Machine-learning estimates, not calculations

| Crystal | Symmetry | Case | Method | Eb for C_{Si}⁰ + P_{Si}⁺ → (C_{Si}–P_{Si})⁺ (positive if bound) [eV] |
|---|---|---|---|---|
| diamond cubic Si | Fd-3m | C on Si's site next to P on Si's site | surrogate HSE06 | -0.57 |